Estimated by a model fitted to DFT

## Y<sub>5</sub>Si<sub>3</sub>(0001) (P6<sub>3</sub>/mcm) deposited on BaMg<sub>2</sub>Sb<sub>2</sub>(0001) (P-3m1)
estimated r²SCAN+rVV10 results
remark: this method failed a lab check: work of separation
work of interfacial separation: 2.15 J/m2

## SrHCl(001) (P4/nmm) deposited on RbLuSe<sub>2</sub>(11-20) (R-3m)
estimated r²SCAN+rVV10 results
work of interfacial separation: 0.3 J/m2

## Sn(110) (I4<sub>1</sub>/amd) deposited on TmTl(110) (Pm-3m)
estimated r²SCAN+rVV10 results
work of interfacial separation: 1.7 J/m2

## hexagonal BaNiO₃(11-20) covered by cubic HoTe(100)
estimated r²SCAN+rVV10 results
remark: this method failed a lab check: work of separation
work of interfacial separation: 2.34 J/m2

## TiN(100) (Fm-3m) deposited on XeF<sub>2</sub>(101) (I4/mmm)
estimated r²SCAN+rVV10 results
remark: this method failed a lab check: work of separation
work of interfacial separation: 3.45 J/m2

## P6/mmm LaZn5(0001) on Pnma GeS(100)
estimated r²SCAN+rVV10 results
remark: this method failed a lab check: work of separation
work of interfacial separation: 0.9 J/m2

## Pm-3m YMg(111) on Pm-3m ScPd3(100)
estimated r²SCAN+rVV10 results
work of interfacial separation: 3.34 J/m2

## CuPd(110) on TaN-ended TaN(0001) (ε-TaN structure)
estimated r²SCAN+rVV10 results
remark: this method has passed no lab check, and failed one on pairs that react
work of separation (WoS): 2.33 J/m2